Estimates, from a fitted model

For each compound: ML-estimated fundamental band gap [electronvolts]; ML-estimated thermal conductivity k [W/m·K]; ML-estimated shear modulus [GPa]; ML-estimated static dielectric constant
antimonyl iodide | 2.3, 1.5, 15.2, 29.6
Tl3TaO4 | 2.8, 1.2, 11.4, 17.2
Sr3Tl2Ag3P9O28 | 4.1, 0.9, 25.2, 9.7
Cr0.6S1.4TeO6 | 2.8, 2.1, 25.5, 9.3
Cs1.98Rb0.02PtI6 | 1.3, 0.56, 6.3, 7.5
GaCuTe1.25Se0.75 | 1.3, 3.8, 27.1, 11.7
Ge2.9Ti0.1Bi3O10.5 | 3.7, 1.7, 35.9, 21.4
cubic Mg0.97Mn0.03O [No. 225] | 5.9, 23, 125, 10.3
Ba4Al6CrO16 | 3.8, 3.2, 37.2, 9.9
SnSe0.75Te0.25 | 0.51, 0.9, 18.3, 84
Sr3La2(SiO4)3 | 6.9, 2.1, 55, 13.3
Ca3Na4O5 | 5.4, 7.5, 49.5, 10.8
Sc0.85Sr0.15N | 1.4, 7.7, 133, 43.0
Co3Te2O8 | 2.7, 3.2, 56, 12.0
NaAg3Se2 | 0.9, 0.36, 13.4, 15.7
ErGdCdS4 | 2.6, 2.0, 25.0, 13.3
Tb3SbCr2Se9 | 0.66, 0.9, 31.3, 22.1
B0.8In0.2N | 4.0, 13, 127, 9.9
KHg0.6Zn0.4As | 0.34, 1.4, 19.7, 14.3
Sr0.08Ba0.92Nd2ZnS5 | 2.6, 1.0, 34.4, 19.5
TlHg3P2Cl3 | 2.1, 0.62, 12.1, 17.0
Sr3SbS0.276N0.644O0.06 | 1.2, 1.1, 32.0, 23.8
hexagonal Zr2SC0.4N1.6 [No. 194] | 2.4, 10, 84, 20.8
Pb0.89Sn0.2Se0.8Te0.11 | 0.19, 0.72, 23.6, 267
FeScCuS3 | 1.1, 2.3, 33.8, 19.8
EuTlS2 | 1.5, 1.3, 21.2, 20.9
Na2Zn5Ge4Se14 | 2.4, 1.1, 16.4, 9.8
SrZn2PN | 1.4, 4.7, 66, 20.4
Ag0.3Cu0.7In3K2Se6 | 1.6, 0.75, 12.6, 10.3
K2Na6Sn3GeAs8 | 1.2, 1.0, 12.1, 13.4
ScP0.96As0.04Se4 | 1.6, 2.2, 14.6, 11.2
Mg2Si0.72Ge0.28 | 0.75, 4.0, 47.6, 20.9